Machine-learning estimates, not calculations

monoclinic hafnium dioxide, Si_Hf–Be_Hf pair
functional: estimated DFT-HSE06
remark: shallow levels aren't counted
(-4/-3) thermodynamic transition level above the valence band edge: 5.43 eV

4H-silicon carbide, Nb hopping between interstitial positions, +1 charge state
functional: ML-predicted DFT-r2SCAN
migration barrier: 2.95 eV

α-aluminium oxide, H_i–Br_O pair
functional: estimated DFT-HSE06
binding energy for Br_O^+1 + H_i^+1 ⇌ (Br_O–H_i)^+2 (positive means attraction): 0.1 eV